Machine-learning estimates for possibly hypothetical materials (not calculations).

Pt7Au2 (No. 162) by ML-r²SCAN+rVV10 → ħω_p 6.31 eV
MgZn3Se4 (Cm), Mg on Zn's site, in the growth that favours it most by ML-r²SCAN with HSE06 band edges (remark: further charges may be stable) → formation energy ΔE_f with the Fermi level at the center of the bandgap 0.00 eV